Machine-learning estimates for real and hypothetical materials:

With ML-r2SCAN+rVV10 shifted to the HSE06 gap, we obtain for KTlTe (space group Pnma) a V-number of 4.62.